Predictions of a model fitted to DFT for materials that may not exist (not simulated directly):

Task: estimate the ML-r2SCAN, quasi-harmonic to first order result for the manganese titanium oxide Mn2TiO5 (space group No. 15).
Answer: r²SCAN orientation-averaged coefficient of linear thermal expansion at 300 K 6.3 ×10⁻⁶ K⁻¹

Task: estimate the ML-DFT (r2SCAN) result for HfNbGeC (space group P-3m1).
Answer: average linear thermal expansion coefficient at 300 K 7.1 ×10⁻⁶ K⁻¹

Q: What does ML-r2SCAN, quasi-harmonic to first order give for Hf4Ti4GeC7 (space group No. 2)?
A: The r²SCAN orientation-averaged coefficient of linear thermal expansion at 300 K is 6.2 ×10⁻⁶ K⁻¹.

Q: What does ML-DFT (r2SCAN) give for Ra2GaSiC6 (space group No. 148)?
A: The average linear thermal expansion coefficient at 300 K is 10.4 ×10⁻⁶ K⁻¹.

Task: estimate the ML-r2SCAN, quasi-harmonic to first order result for the rubidium sodium iron fluoride Rb2NaFeF6 (space group No. 225).
Answer: r²SCAN orientation-averaged coefficient of linear thermal expansion at 300 K 30.2 ×10⁻⁶ K⁻¹

Q: What does ML-r2SCAN, quasi-harmonic to first order give for the scandium gallium boride Sc2GaB2 (space group No. 65)?
A: The r²SCAN orientation-averaged coefficient of linear thermal expansion at 300 K is 9.4 ×10⁻⁶ K⁻¹.

Q: What does ML-DFT (r2SCAN) give for the nickel manganese phosphide NiMnP (space group No. 62)?
A: The average linear thermal expansion coefficient at 300 K is 14.4 ×10⁻⁶ K⁻¹.

Task: estimate the ML-r2SCAN, quasi-harmonic to first order result for LaCu2Ga intermetallic (space group No. 14).
Answer: r²SCAN orientation-averaged coefficient of linear thermal expansion at 300 K 14.9 ×10⁻⁶ K⁻¹

Task: estimate the ML-r2SCAN, quasi-harmonic to first order result for V3Cr3Ga2 intermetallic (space group No. 230).
Answer: r²SCAN orientation-averaged coefficient of linear thermal expansion at 300 K 12.0 ×10⁻⁶ K⁻¹

Q: What does ML-r2SCAN, quasi-harmonic to first order give for Co2AlSi3 (space group Pn-3m)?
A: The r²SCAN orientation-averaged coefficient of linear thermal expansion at 300 K is 8.7 ×10⁻⁶ K⁻¹.

Q: What does ML-r2SCAN, quasi-harmonic to first order give for MgNi3(P2O7)2 (space group No. 14)?
A: The r²SCAN orientation-averaged coefficient of linear thermal expansion at 300 K is 8.1 ×10⁻⁶ K⁻¹.

Task: estimate the ML-r2SCAN, quasi-harmonic to first order result for CeMgCo5P5Rh3 (space group No. 12).
Answer: r²SCAN orientation-averaged coefficient of linear thermal expansion at 300 K 10.0 ×10⁻⁶ K⁻¹

Task: estimate the ML-DFT (r2SCAN) result for Mg7Sn7SeO23 (space group No. 113).
Answer: average linear thermal expansion coefficient at 300 K 6.7 ×10⁻⁶ K⁻¹

Task: estimate the ML-r2SCAN, quasi-harmonic to first order result for Sr3Pd2O6 (space group C2/c).
Answer: r²SCAN orientation-averaged coefficient of linear thermal expansion at 300 K 11.0 ×10⁻⁶ K⁻¹

Q: What does ML-r2SCAN, quasi-harmonic to first order give for the scandium uranium bismuth oxide ScUBiO6 (space group No. 150)?
A: The r²SCAN orientation-averaged coefficient of linear thermal expansion at 300 K is 7.2 ×10⁻⁶ K⁻¹.

Q: What does ML-r2SCAN, quasi-harmonic to first order give for the tantalum vanadium silicide Ta3V7Si6 (space group No. 189)?
A: The r²SCAN orientation-averaged coefficient of linear thermal expansion at 300 K is 6.8 ×10⁻⁶ K⁻¹.

Q: What does ML-r2SCAN+rVV10 give for Ga4Sb3As (space group No. 215)?
A: The average linear thermal expansion coefficient at 300 K is 6.6 ×10⁻⁶ K⁻¹.

Q: What does ML-r2SCAN, quasi-harmonic to first order give for ScC2Si2 (space group No. 139)?
A: The r²SCAN orientation-averaged coefficient of linear thermal expansion at 300 K is 6.4 ×10⁻⁶ K⁻¹.

Q: What does ML-r2SCAN, quasi-harmonic to first order give for Co10Be11Al5 intermetallic (space group No. 123)?
A: The r²SCAN orientation-averaged coefficient of linear thermal expansion at 300 K is 9.1 ×10⁻⁶ K⁻¹.

Task: estimate the ML-DFT (r2SCAN) result for the vanadium boride VB3 (space group No. 38).
Answer: average linear thermal expansion coefficient at 300 K 5.1 ×10⁻⁶ K⁻¹

Q: What does ML-DFT (r2SCAN) give for the beryllium arsenide BeAs2 (space group No. 180)?
A: The average linear thermal expansion coefficient at 300 K is 8.2 ×10⁻⁶ K⁻¹.

Q: What does ML-r2SCAN, quasi-harmonic to first order give for the scandium aluminum nitride Sc3AlN (space group No. 221)?
A: The r²SCAN orientation-averaged coefficient of linear thermal expansion at 300 K is 8.0 ×10⁻⁶ K⁻¹.

Task: estimate the ML-r2SCAN+rVV10 result for Bi4Te2AuS (space group No. 194).
Answer: average linear thermal expansion coefficient at 300 K 16.6 ×10⁻⁶ K⁻¹

Q: What does ML-r2SCAN, quasi-harmonic to first order give for Fr3RbNb4Cl16O4 (space group No. 143)?
A: The r²SCAN orientation-averaged coefficient of linear thermal expansion at 300 K is 29.2 ×10⁻⁶ K⁻¹.